Properties predicted by machine learning for known or invented materials (not calculations).

We ran ML-r2SCAN on orthorhombic Al2 Os1 (space group Fddd, No. 70) (at T = 300 K) and found that its κL at 100 nm grain size is 9.9 W/mK.
When tetragonal La1 Lu1 O4 Sr1 (space group P4/ncc, No. 130) (at T = 300 K) is calculated with ML-r2SCAN, the κL at 100 nm grain size is 1.97 W/mK.
We ran ML-r2SCAN on trigonal Cd1 Mg1 S1 Se1 (space group P3m1, No. 156) (at T = 300 K) and found that its κL at 100 nm grain size is 5.2 W/mK.
We ran ML-r2SCAN on tetragonal Na4 Ni2 O7 P4 S7 (space group I4̄, No. 82) (at T = 300 K) and found that its κL at 100 nm grain size is 0.63 W/mK.
We ran ML-r2SCAN on trigonal Ba3 Ge5 P6 (space group P3, No. 143) (at T = 300 K) and found that its κL at 100 nm grain size is 0.90 W/mK.
When Sm4Ge3S12 (space group R3c) (at 300 K) is calculated with ML-r2SCAN, the κL at 100 nm grain size is 0.51 W/mK.
We ran ML-r2SCAN on orthorhombic Te3 Y2 (space group Pnma, No. 62) (at T = 300 K) and found that its κL at 100 nm grain size is 1.48 W/mK.
When trigonal Bi2 In4 S9 (space group P3̄c1, No. 165) (at T = 300 K) is calculated with ML-r2SCAN, the κL at 100 nm grain size is 1.04 W/mK.
We ran ML-r2SCAN+rVV10 on Cs6Cd2Te6P2Se3 (space group P21/m) (at 300 K) and found that its κL at 100 nm grain size is 0.330 W/mK.
We ran ML-r2SCAN on monoclinic K1 La1 O8 W2 (space group C2/c, No. 15) (at T = 300 K) and found that its κL at 100 nm grain size is 1.92 W/mK.
When rhombohedral Mg1 Pb1 S2 (space group R3m, No. 160) (at T = 300 K) is calculated with ML-r2SCAN+rVV10, the κL at 100 nm grain size is 1.88 W/mK.
We ran ML-r2SCAN on RaSrPdF6 (space group Aea2) (at 300 K) and found that its κL at 100 nm grain size is 1.01 W/mK.